Estimates, from a fitted model

For each compound: ML-estimated band gap energy [eV]; ML-estimated volume per atom V₀ [Å³]; ML-estimated formation enthalpy [eV/atom]; ML-estimated bulk modulus B [GPa]
K₂Hg₃S₈Mn₀.₀₄Sn₁.₉₆, 2.39 27.2 -0.65 23.2
TlPPbO₄, 3.68 16.65 -1.89 29.5
Sr3Tm2Cl2O5, 5.44 17.94 -3.45 79
Ga₀.₉₈Sn₀.₀₂P, 2.22 20.5 -0.50 85
SrGa₂As₂ (space group No. 194), 0.71 24.1 -0.77 61
Zn2.82Cd0.18Sb2, 0.51 24.0 -0.12 51
Sn₃TeH₈Cl₆O₅, 2.91 17.14 -1.04 16.5
KCeO₂, 3.02 17.75 -3.04 76
Zn₀.₀₅Sn₂.₉₅PO₅F (space group No. 14), 3.55 16.93 -1.94 22.0
B₃HO₅, 7.59 8.98 -2.39 44.8
AgGaLa₀.₀₁Se₀.₉₉S, 2.22 22.8 -0.58 57
Si₀.₁₅Ge₀.₈₅O₂, 5.30 12.80 -2.13 60
Lu₀.₇₈Ho₀.₂₂VO₄, 3.69 12.99 -3.14 141
CdBrCl0.04F0.96, 4.60 20.7 -1.71 39.4
Cd₀.₀₈Sr₀.₉₂SeO₃, 4.48 15.88 -2.06 49.8
Cs₂RbLuCl₆, 7.12 35.0 -2.49 18.5
CdSbO₃F, 3.52 12.67 -1.78 124
BaTeBrCl3, 2.84 31.9 -1.64 20.8
NaPtIO₅, 2.01 14.06 -0.90 49.4
KBeAsO₄, 5.75 13.60 -2.24 52
Na₆FeS₄, 1.95 21.9 -1.20 33.1
Ga₁.₈₉Cu₀.₁₁S₂.₈, 2.64 21.3 -0.97 49.0
Y₂AgP₂O₁₀, 2.55 12.90 -2.80 106
ErInHg₂Te₅, 0.87 32.2 -0.62 31.3